Estimated by a model fitted to DFT

We ran estimated r2SCAN+rVV10 on P6$_{3}$/mcm Hf$_{5}$Ge$_{3}$(10$\bar{1}$0) with a Fm$\bar{3}$m Al(110) overlayer and found that its interfacial work of separation is 3.33 J m⁻². We ran estimated r2SCAN+rVV10 on Ia$\bar{3}$ AgSbF$_{6}$(100) with a P4/nmm BaHI(001) overlayer and found that its interfacial work of separation is 0.44 J m⁻².